Surrogate-model predictions

At the estimated r2SCAN+rVV10 level, α-MoB(001) covered by cubic TbHg(111) shows a work of separation of 3 J/m². According to estimated r2SCAN+rVV10, I-42d CdSnP2(110) on Pnma LaLuO3(001) has a work of separation of 1.3 J/m². According to estimated r2SCAN+rVV10, orthorhombic CrB(111) covered by cubic ZrN(100) has a work of separation of 2.8 J/m². According to estimated r2SCAN+rVV10, trigonal GeO2(10-11) covered by cubic Mo3Ge(100) (remark: this method failed a lab check: work of separation) has a work of separation of 2.7 J/m². At the estimated r2SCAN+rVV10 level, Fm-3m Cu(110) on Pnma PtGe(001) shows a work of separation of 2.7 J/m². At the estimated r2SCAN+rVV10 level, Pb(001) on Mo-ended Mo3Si(110) (A15 structure) (remark: this method has passed no lab check, and failed one on pairs that react) shows a work of separation of 2.6 J/m². According to estimated r2SCAN+rVV10, trigonal La2O2S(01-11) covered by cubic ScPd3(100) (remark: this method failed a lab check: work of separation) has a work of separation of 1.6 J/m². According to estimated r2SCAN+rVV10, chalcopyrite CuAlTe2(001) covered by cubic PbSe(110) has a work of separation of 0.4 J/m². According to estimated r2SCAN+rVV10, P4/mbm Mo3B2(201) on Fm-3m GeTe(100) (remark: this method failed a lab check: work of separation) has a work of separation of 2.2 J/m². At the estimated r2SCAN+rVV10 level, Pm-3m YB6(110) on Fm-3m VN(100) shows a work of separation of 2.3 J/m². According to estimated r2SCAN+rVV10, rhombohedral FeBO3(0001) covered by cubic PtSn2(111) (remark: this method failed a lab check: work of separation) has a work of separation of 1.1 J/m². According to estimated r2SCAN+rVV10, Fm-3m ScSe(100) on Fm-3m Li2Te(111) (remark: this method failed a lab check: work of separation) has a work of separation of 0.5 J/m². According to estimated r2SCAN+rVV10, HfO2(010) (Pbca) covered by tetragonal MoO2(100) (remark: this method failed a lab check: work of separation) has a work of separation of 3.2 J/m². According to estimated r2SCAN+rVV10, Pnma TiSi(210) on Pnma Sr3SiO(010) (remark: this method failed a lab check: work of separation) has a work of separation of 1.4 J/m². At the estimated r2SCAN+rVV10 level, P4/mcc NbTe4(100) on Pnma IrGe(001) shows a work of separation of 1 J/m². According to estimated r2SCAN+rVV10, zircon-type ZrSiO4(110) covered by γ′-Cu3Al(100) (remark: this method failed a lab check: work of separation) has a work of separation of 0.9 J/m².